Estimates for ideal, clean interfaces

| formula | theory | remark | work of separation [J/m²] |
|---|---|---|---|
| I4/mmm La2BiO2(101) on Fm-3m LiBr(100) | estimated r²SCAN+rVV10 | this method failed a lab check: work of separation | 0.69 |
| P41212 Ti5Si4(001) on Fm-3m GeTe(100) | estimated r²SCAN+rVV10 | this method failed a lab check: work of separation | 2.19 |
| CuBSe₂ (103)/Ta₂O₅ (111) stack | estimated r²SCAN+rVV10 | - | 0.56 |
| Pt(111) on ZnWO4(010) (wolframite structure) | estimated r²SCAN+rVV10 | this method failed a lab check: a work of adhesion's change between two substrates | 0.82 |